Predictions of a model fitted to DFT for possibly hypothetical materials (not calculations):

ML-r²SCAN+rVV10 predicts that amorphous Hf96Ga4 oxide (remark: a learned potential made the glass) has a density ρ of 9.40 g/cc.